Estimates from a network trained on simulations for possibly hypothetical materials.

When the junction between InxGa1−xAs (x = 0.3125) and InxGa1−xP (x = 0.875), coherently strained to (001)-oriented In0.375Ga0.625As is calculated with ML-HSE06 + spin-orbit coupling (remark: this method failed a lab check), the conduction band offset (In0.875Ga0.125P relative to In0.3125Ga0.6875As) is 0.26 eV. We ran ML-r2SCAN with HSE06 band edges on Zn vacancy in ZnSe2 (Pnnm) (remark: further charges may be stable) and found that its donor level (+/0) above E_v is 0.01 eV. We ran ML-DFT-r2SCAN on Al7Si4As7 (P3m1) and found that its heat of formation is -0.40 eV per atom. When a-HfSiO4 with a largely disordered AlBa overlayer is calculated with ML-DFT-r2SCAN (remark: a learned potential made the glass), the W_sep (unrelaxed) is 2.29 J m⁻². We ran ML-r2SCAN+rVV10 on Ti2CuTe4 (Fd-3m) (remark: without LO-TO splitting) and found that its maximum zone-center phonon frequency (no LO-TO splitting) is 251 cm^-1. When TiLi8O6 (P42/n) is calculated with ML-DFT-r2SCAN, the predicted VBM–CBM gap is 4.65 eV. We ran ML-DFT-r2SCAN on amorphous Si84Co16 oxide (remark: a learned potential made the glass) and found that its static dielectric constant is 4.35. When Hf36SbSn18B17 (P-3m1) is calculated with ML-DFT-r2SCAN, the modulus of elasticity in shear is 77 GPa.